Estimates for ideal, clean interfaces

With ML-r2SCAN+rVV10, we obtain for Pm-3m LaMg(110) on I-42d AgAlS2(101) (remark: this method failed a lab check: work of separation) a work of separation of 1.97 J/m².

Calculations on Ag(110) (Fm-3m) with a MoO2(100) (P2_1/c) overlayer with ML-r2SCAN+rVV10 yield a work of separation of 1.01 J/m².

Calculations on P63/mmc BaAgP(0001) on P4mm BaTiO3(210) with ML-r2SCAN+rVV10 yield a work of separation of 1.07 J/m².

Calculations on Ti5Si4(001) (P4_12_12) with a LaPb3(100) (Pm-3m) overlayer with ML-r2SCAN+rVV10 yield a work of separation of 2.15 J/m².